Machine-learning estimates, not calculations

crystal, functional, remark, result
Im3̄m Nb(100)/I4/mcm Ta₂B(001) stack, estimated r²SCAN+rVV10, -, ideal work of separation (W_sep) 4.7 J m⁻²
P6/mmm TaB2(10-11) on C2/m Ga2O3(100), estimated r²SCAN+rVV10, this method failed a lab check: work of separation, ideal work of separation (W_sep) 0.8 J m⁻²
Pm3̄n Mo₃Ge(100)/P6₃mc CdS(112̄0) stack, estimated r²SCAN+rVV10, this method failed a lab check: work of separation, ideal work of separation (W_sep) 2 J m⁻²
Fd3̄m YNi₂(110)/I4/mmm In(001) stack, estimated r²SCAN+rVV10, -, ideal work of separation (W_sep) 2.6 J m⁻²
I4₁md NbP(001)/F4̄3m BeTe(100) stack, estimated r²SCAN+rVV10, this method failed a lab check: work of separation, ideal work of separation (W_sep) 2.1 J m⁻²
V(110) on ZrN(001) (rock salt structure), estimated r²SCAN+rVV10, "this method has passed no lab check, and failed one on pairs that react", separation work 3.3 J m⁻²
Pnma IrGe(001)/C2/m Nb₆C₅(111̄) stack, estimated r²SCAN+rVV10, -, ideal work of separation (W_sep) 3.5 J m⁻²
P4/nmm TaMoN(001)/Pm3̄m NbRh₃(100) stack, estimated r²SCAN+rVV10, -, ideal work of separation (W_sep) 2.8 J m⁻²
Pm3̄m CsCl(100)/Ia3̄ Pr₂O₃(100) stack, estimated r²SCAN+rVV10, -, ideal work of separation (W_sep) 0.8 J m⁻²
P4/mbm Hf₃Si₂(110)/R3̄ CaMgC₂O₆(101̄4) stack, estimated r²SCAN+rVV10, this method failed a lab check: work of separation, ideal work of separation (W_sep) 1.2 J m⁻²
Fm3̄m NbC(100)/Fm3̄m Ir(111) stack, estimated r²SCAN+rVV10, -, ideal work of separation (W_sep) 3.8 J m⁻²
Pm3̄m FeRh(100)/P4₂/mnm SnO₂(101) stack, estimated r²SCAN+rVV10, this method failed a lab check: work of separation, ideal work of separation (W_sep) 3.5 J m⁻²
Cr(110) deposited on Na₂O(110), estimated r²SCAN+rVV10, this method failed a lab check: a work of adhesion's change between two substrates, separation work 1.5 J m⁻²
I41md TaAs(001) on Fd-3m Bi2Ru2O7(100), estimated r²SCAN+rVV10, -, ideal work of separation (W_sep) 3.3 J m⁻²
P6₃/mmc Tb(0001)/P6₃/mmc Ti₂GaC(0001) stack, estimated r²SCAN+rVV10, -, ideal work of separation (W_sep) 3.1 J m⁻²
P6̄m2 WC(101̄1)/I4̄2d AgAlS₂(110) stack, estimated r²SCAN+rVV10, this method failed a lab check: work of separation, ideal work of separation (W_sep) 2.1 J m⁻²